Estimates from a network trained on simulations for possibly hypothetical materials (not simulated directly)

We ran ML-DFT (r2SCAN) on Co2BiAsP2Se2 [No. 59] and found that its density is 7.20 g/cm³. We ran ML-DFT (r2SCAN) on Zr2InGe2 [No. 127] and found that its density is 7.40 g/cm³. We ran ML-hybrid DFT (HSE06) on Sr2La2O5 [No. 186] and found that its density is 5.63 g/cm³. We ran ML-DFT (r2SCAN) on Pd4Ag7Zn [No. 2] and found that its density is 10.7 g/cm³. We ran ML-DFT (r2SCAN) on Ho2DyRu2Si3 [Cmcm] and found that its density is 8.51 g/cm³. When Li6Mg3Al10Co2 [No. 111] is calculated with ML-optB86b-vdW, the density is 2.49 g/cm³. When Ba2Co2CP2 [No. 12] is calculated with ML-DFT (r2SCAN), the density is 5.56 g/cm³. When KFe3 [No. 194] is calculated with ML-DFT (r2SCAN), the density is 3.72 g/cm³. We ran ML-DFT (r2SCAN) on La3Mg7CoSi2Sn [No. 216] and found that its density is 4.13 g/cm³. We ran ML-DFT (r2SCAN) on Ga2SiN3 [No. 225] and found that its density is 5.99 g/cm³. When CsMn16C8P4Se8 [No. 156] is calculated with ML-DFT (r2SCAN), the density is 4.60 g/cm³. When BaCrFe3O7 [No. 12] is calculated with ML-DFT (r2SCAN), the density is 5.16 g/cm³. When Au3Pd12Cu [No. 123] is calculated with ML-DFT (r2SCAN), the density is 13.3 g/cm³. We ran ML-HSEsol on La4Cd2PdPtO12 [P21/m] and found that its density is 7.87 g/cm³. We ran ML-DFT (r2SCAN) on CdIn [No. 57] and found that its density is 7.74 g/cm³. When Li3LaMnTa19O32 [No. 1] is calculated with ML-DFT (r2SCAN), the density is 10.0 g/cm³. We ran ML-DFT (r2SCAN) on CoNi3Ru [No. 4] and found that its density is 9.9 g/cm³. When Ti2Zn4Sn [No. 127] is calculated with ML-DFT (r2SCAN), the density is 6.98 g/cm³. We ran ML-DFT (r2SCAN) on Ba6CN4 [No. 63] and found that its density is 4.91 g/cm³. When Ni3CoO6 [No. 7] is calculated with ML-DFT (r2SCAN), the density is 6.23 g/cm³. We ran ML-r²SCAN+rVV10 on La4CoNb3 [No. 11] and found that its density is 7.16 g/cm³. We ran ML-DFT (r2SCAN) on La3Si2O8Cl [No. 15] and found that its density is 5.06 g/cm³. When Mn3ZnCdNi3Pt12 [P-42m] is calculated with ML-DFT (r2SCAN), the density is 16.2 g/cm³. We ran ML-DFT (r2SCAN) on HgZnS2 [P42mc] and found that its density is 6.08 g/cm³.